PbPt(PO4)2 (C2/m), Pb and Pt on each other's sites, charge: 0 by ML-r2SCAN -> energy required to interchange two atoms on nearby lattice sites 3.0 eV
Y3Sc4Al2Bi2 (P63/mmc), Al and Sc on each other's sites, charge: 0 by ML-r2SCAN -> energy required to interchange two atoms on nearby lattice sites 1.4 eV
In2Se2S (R-3m), S and Se on each other's sites, charge: 0 by ML-r2SCAN+rVV10 -> energy required to interchange two atoms on nearby lattice sites 0.0 eV
Co2Si (P-3m1), Co and Si on each other's sites, charge: 0 by ML-r2SCAN -> energy required to interchange two atoms on nearby lattice sites 1.5 eV
LiBH4·H2O (P21/c), Li and O on each other's sites, charge: 0 by ML-r2SCAN+rVV10 -> energy required to interchange two atoms on nearby lattice sites 2.9 eV
CaZrTi2O7 (C2), Ca and Zr on each other's sites, charge: 0 by ML-r2SCAN -> energy required to interchange two atoms on nearby lattice sites 1.2 eV
SrHf4O8 (P-1), Sr and Hf on each other's sites, charge: 0 by ML-r2SCAN+U -> energy required to interchange two atoms on nearby lattice sites 2.6 eV
MgSnGe2O6 (C2/c), Mg and Sn on each other's sites, charge: 0 by ML-r2SCAN -> energy required to interchange two atoms on nearby lattice sites 1.0 eV